These calculated values have been blurred a little, so none is exact

## m-HfO2, complex of silicon at a hafnium site and titanium replacing a hafnium atom
approximate HSE06 results
remark: the host may rearrange around Si_Hf–Ti_Hf(+2)
energy gain upon Si_Hf(+1) + Ti_Hf(+1) → Si_Hf–Ti_Hf(+2): 0.64 eV

## HfZrO4 (Pc), complex of a H_i interstitial and an extra, interstitial oxygen atom, an ordered alloy
approximate HSE06 results
binding energy associated with H_i(+1) + O_i(0) → H_i–O_i(+1): 0.3 eV